Rough figures, taken from calculations and perturbed at random

## α-Al2O3, Mg-on-Al substitution directly beside the C_Al substitutional defect
approximate HSE06 results
binding energy (positive if they attract) (between neutral defects): 4.95 eV

## monoclinic ZrO2, Mg substituting for Zr adjacent to the H_i defect
approximate HSE06 results
binding energy (Fermi level at mid-gap): 1.04 eV

## β-Ga2O3, Mg-on-Ga substitution directly beside the N_O substitutional defect
approximate HSE06 results
binding energy associated with Mg_Ga(-1) + N_O(-1) → Mg_Ga–N_O(-2): -0.82 eV

## wurtzite AlN, complex of calcium substituting for aluminum and a calcium atom occupying an aluminum site
approximate HSE06 results
binding energy of the pair in charge state -2: -0.81 eV

## silicon, complex of B replacing a Si atom and In on the Si site
approximate HSE06 results
complex binding energy for total charge -2: 0.06 eV

## 4H-SiC in P63mc, C on Si's site next to S on C's site
approximate HSE06 results
remark: C_Si–S_C can rearrange into a lower defect
association energy for C_Si(0) + S_C(0) → C_Si–S_C(0): 2.33 eV

## α-quartz SiO2, substitutional C on the Si site next to the Sn-on-Si substitution
approximate HSE06 results
binding energy associated with C_Si(+1) + Sn_Si(0) → C_Si–Sn_Si(+1): 0.74 eV

## o-HfO2 in Pca21, one N atom in place of a host O atom with one Y atom in place of a host Hf atom as its nearest neighbour
approximate HSE06 results
binding energy associated with N_O(+2) + Y_Hf(-1) → N_O–Y_Hf(+1): 0.09 eV

## zinc-blende GaAs, Be on Ga's site next to Ga on As's site
approximate HSE06 results
complex binding energy for total charge -2: -0.46 eV

## 2H-WSe2 in P63/mmc, complex of a Cl atom occupying a Se site and the W vacancy
approximate HSE06 results
binding energy of the neutral pair: 2.53 eV

## InGaZnO4 in P2/m, Mg on Zn's site next to interstitial H, an ordered alloy
approximate HSE06 results
binding energy evaluated at the conduction band's bottom: -0.26 eV

## A-La2O3, fluorine at an oxygen site next to silicon in place of one lanthanum atom
approximate HSE06 results
remark: a level of F_O(0) may be missing
neutral-state association energy: 1.18 eV

## B4 ZnO, Ag on Zn's site next to interstitial Li
approximate HSE06 results
binding energy (positive if they attract) (Ag_Zn(-1) + Li_i(+1) → Ag_Zn–Li_i(0)): 1.16 eV

## wurtzite GaN, complex of the N interstitial and one As atom in place of a host N atom at nearest-neighbour separation
approximate HSE06 results
remark: As_N–N_i(-1) is lower with its parts further apart
binding energy (attraction positive) for As_N(0) + N_i(-1) → As_N–N_i(-1): -0.66 eV

## rutile GeO2, Al occupying one Ge site immediately neighbouring the Si-on-Ge substitution
approximate HSE06 results
reaction energy gain for Al_Ge(-1) + Si_Ge(0) → Al_Ge–Si_Ge(-1): -0.16 eV

## β-Si3N4, C on Si's site next to a vacancy of Si
approximate HSE06 results
remark: the host may rearrange around C_Si–v_Si(-1); C_Si–v_Si can rearrange into a lower defect; v_Si can rearrange into a lower defect
pair binding energy (C_Si(0) + v_Si(-1) → C_Si–v_Si(-1)): 2.43 eV

## bixbyite In2O3 in Ia-3, nearest-neighbor pair of N in place of one O atom and Ga in place of one In atom
approximate HSE06 results
neutral binding energy: 0.46 eV

## cubic Sc2O3, F at a site normally held by O immediately neighbouring the N-on-O substitution
approximate HSE06 results
energy gain upon F_O(+1) + N_O(-1) → F_O–N_O(0): 0.27 eV

## zinc-blende SiGe, P_Ge substitutional defect next to Sb substituting for Si, an ordered alloy
approximate HSE06 results
remark: P_Ge–Sb_Si(+2) can rearrange into a lower defect
binding energy (positive if they attract) (Fermi level at mid-gap): -0.96 eV

## zircon-type HfSiO4, F on O's site next to Si on Hf's site
approximate HSE06 results
remark: F_O–Si_Hf(-5) can rearrange into a lower defect; some electrons of F_O–Si_Hf(-5) may be the host's own; F_O–Si_Hf(-5) may not be converged; the host may rearrange around F_O(-1)
stabilization energy of the pair in F_O(-1) + Si_Hf(-2) + 2 e⁻ → F_O–Si_Hf(-5): -0.22 eV

## diamond-cubic Ge, P_Ge-V_Ge complex
approximate HSE06 results
binding energy (positive if they attract) (P_Ge(+1) + v_Ge(-3) → P_Ge–v_Ge(-2)): 1.08 eV

## hexagonal BN, single Si atom replacing B with C on the N sublattice as its nearest neighbour
approximate HSE06 results
remark: C_N–Si_B(-2) may not be converged
binding energy (positive if they attract) (C_N(-1) + Si_B(-1) → C_N–Si_B(-2)): -0.33 eV